{"formula": "HfIr3B4", "sg": "P63/m", "case": "(0001) surface", "xc": "an ML model of the study of adsorption in HSE06+D4 (starting from r2SCAN's structures)", "OH adsorption energy (HSE06+D4) [eV]": -1.14}
{"formula": "WP2", "sg": "I4/mmm", "case": "(001) surface", "xc": "ML-RPBE", "CO adsorption energy (RPBE) [eV]": -0.42}
{"formula": "Sc4As3Se", "sg": "P-6m2, #187", "case": "(10-11) surface", "xc": "ML-RPBE", "Ead of N using RPBE [eV]": -0.09}
{"formula": "PrAg2Al3", "sg": "Pbcm", "case": "(110) surface", "xc": "ML-r²SCAN", "ΔE_ads(CO) at the r²SCAN level [eV]": -1.11}
{"formula": "CoSb2Se4", "sg": "C2/m, #12", "case": "(20-1) surface", "xc": "ML-r²SCAN", "adsorption energy E_ads of S at the r2SCAN level [eV]": 0.68}
{"formula": "Cu2GeSe3", "sg": "Imm2", "case": "(101) surface", "xc": "ML-RPBE", "Ead of O using RPBE [eV]": 1.60}
{"formula": "SrCu2P2", "sg": "I4/mmm", "case": "(105) surface", "xc": "an ML model of the study of adsorption in HSE06 (starting from r2SCAN's structures)", "hybrid-DFT (HSE06) adsorption energy for *S [eV]": -1.15}
{"formula": "Hf2N", "sg": "P4_2/mnm, #136", "case": "(110) surface", "xc": "an ML model of the study of adsorption in HSE06+D4 (starting from r2SCAN's structures)", "adsorption energy of hydrogen from HSE06 with the D4 dispersion correction [eV]": -1.42}